Estimated by a model fitted to DFT

## film of PtSe₂ (0001) on Ca₂PI (0001)
surrogate r2SCAN+rVV10 results
remark: this method failed a lab check: work of separation
work of separation per unit area: 0.17 J/m²

## Fm-3m K2SiF6(110) on Immm Na2PtO2(010)
surrogate r2SCAN+rVV10 results
work of separation per unit area: 0.47 J/m²

## film of Bi₄Se₃ (0001) on cubic ZnS (111)B
surrogate r2SCAN+rVV10 results
remark: this method failed a lab check: work of separation
work of separation per unit area: 0.47 J/m²

## film of Co₂MnSn (100) on Ta₂AlC (0001)
surrogate r2SCAN+rVV10 results
work of separation per unit area: 5.19 J/m²

## film of Dy (10-10) on A15 W (100)
surrogate r2SCAN+rVV10 results
work of separation per unit area: 3.88 J/m²

## TaC (110) covered by RuAl (110)
surrogate r2SCAN+rVV10 results
remark: this method has passed no lab check, and failed one on pairs that react
interface separation energy: 4.53 J/m²

## film of V₃S (101) on LaB₆ (111)
surrogate r2SCAN+rVV10 results
work of separation per unit area: 2.55 J/m²

## film of SrCl₂ (111) on LiI (111)
surrogate r2SCAN+rVV10 results
work of separation per unit area: 0.3 J/m²

## P42/mnm TaO2(110) on P6/mmm TaB2(10-12)
surrogate r2SCAN+rVV10 results
work of separation per unit area: 2.1 J/m²

## film of hexagonal NbN (10-10) on Tm (10-10)
surrogate r2SCAN+rVV10 results
work of separation per unit area: 3.54 J/m²

## Im-3m Ta(110) on Fm-3m LuS(100)
surrogate r2SCAN+rVV10 results
work of separation per unit area: 2.43 J/m²

## film of Y₅Si₃ (0001) on TiSi₂ (001) (Fddd)
surrogate r2SCAN+rVV10 results
work of separation per unit area: 2.44 J/m²

## film of AlInAs₂ (100) [zincblende (110)] on SrBiO₃ (011)
surrogate r2SCAN+rVV10 results
work of separation per unit area: 1.48 J/m²

## film of Co₂B (101) on Hf₃Si₂ (111)
surrogate r2SCAN+rVV10 results
work of separation per unit area: 4.44 J/m²

## Pm-3n Mo3Si(100) on Fm-3m Au(111)
surrogate r2SCAN+rVV10 results
work of separation per unit area: 3.06 J/m²

## film of Fe₃Si (111) on TiSe₂ (0001)
surrogate r2SCAN+rVV10 results
work of separation per unit area: 1.61 J/m²